formula	theory	remark	dielectric constant κ (static)
Zr₀.₆₆Y₀.₃Ge₀.₀₄O₁.₈₅ glass	ML-r²SCAN	a learned potential made the glass	21.8
Ir₀.₀₈Si₀.₈₆H₀.₀₆ glass (ρ = 2.191 g/cm³)	ML-r²SCAN	a learned potential made the glass	16.0
amorphous Ge17Ta11Se72	ML-r²SCAN	a learned potential made the glass	9.7
Sn₀.₃₄Zn₀.₂₇In₀.₂₁Ga₀.₁₈O₁.₅₃₅ glass	ML-r²SCAN	a learned potential made the glass	14.5
amorphous Ge34Sb16Te37Ag13	ML-r²SCAN	a learned potential made the glass	34.9
amorphous S57Si16In15La12 oxide	ML-r²SCAN	a learned potential made the glass	7.39
WTeOxNy glass (W:Te = 92:8, O:N = 65:35)	ML-r²SCAN	a learned potential made the glass	16.5
La₀.₅₆Ca₀.₂₉In₀.₁₅O₁.₃₅₅ glass	ML-r²SCAN	a learned potential made the glass	21.0
Ta₀.₃₅Zn₀.₂₇Na₀.₂In₀.₁₈O₁.₅₁₅ glass	ML-r²SCAN	a learned potential made the glass	15.5
amorphous In55Ta40Zr5 oxide	ML-r²SCAN	a learned potential made the glass	18.2
SiAlOxNy glass (Si:Al = 66:34, O:N = 62:38)	ML-r²SCAN	a learned potential made the glass	7.09
amorphous Zr64Ge26Zn10 oxide	ML-r²SCAN	a learned potential made the glass	17.9